Rough figures, taken from calculations and perturbed at random

Formula; Symmetry; System; Functional; Result
monoclinic HfO2; P21/c; In on Hf's site next to In on Hf's site; approximate HSE06 hybrid DFT; transition level below conduction band (0/-2) 4.17 eV
hexagonal GaN; -; zinc substituting for gallium adjacent to scandium substituting for gallium (ZnGa–ScGa); approximate HSE06 hybrid DFT; binding energy (positive if they attract) (Fermi level at the valence band's top) 0.33 eV